Output of a DFT surrogate for real and hypothetical materials (not first-principles results).

ML-HSE06 run on Pm2Ga2Te2I7Br [Cm] (remark: 4f levels left out) finished: predicted energy band gap = 2.26 eV